Approximate values: calculated results with some random noise added.

In approximate DFT (r2SCAN), the segregation energy (from the interior of Si) associated with the Si₀.₇₅Ge₀.₂₅/Si(110) heterostructure with an interfacial Ge or Si atom replaced by B (1.19×10¹⁴ per cm²) (remark: the alloy is an ordered stand-in) is about -0.18 eV.
The metastable transition level below conduction band (+7/+6) that approximate hybrid DFT (HSE06) assigns to substitutional N on the O site (N_O) in hexagonal La₂O₃ (P3̄m1) (remark: the host may rearrange around N_O(+7); N_O(+7) may not be converged) is about 4.54 eV.
Estimated energy relative to the main interface site (in place of Si, in the third atomic layer of Si) for the Si₀.₅Ge₀.₅/Si(111) heterostructure with an interfacial Ge or Si atom replaced by As (1.95×10¹⁴ per cm²) (remark: the alloy is an ordered stand-in) (approximate DFT (r2SCAN)): 0.00 eV.
The approximate hybrid DFT (HSE06) number for the transition level above valence band (+2/+1) of a Mg–In defect pair (Mg_Hf–In_Hf) in baddeleyite-type HfO₂ (remark: the host may rearrange around In_Hf–Mg_Hf(+2); the host may rearrange around In_Hf–Mg_Hf(+1)) is 0.18 eV.
The approximate hybrid DFT (HSE06) prediction for the binding energy (positive if they attract) (between neutral defects) of F on O's site next to S on O's site in beta-Ga2O3 (C2/m) is 0.70 eV.
